Crystal & Functional & Remark & W_sep (unrelaxed) [J/m²] \\
\hline
Zr3Sr in contact with amorphous Al2O3 & ML-r2SCAN meta-GGA & a learned potential made the glass & 2.52 \\
Al3Lu in contact with amorphous ZrO2, with 4.5 interfacial O atoms per nm² & ML-r2SCAN meta-GGA & a learned potential made the glass & 3.48 \\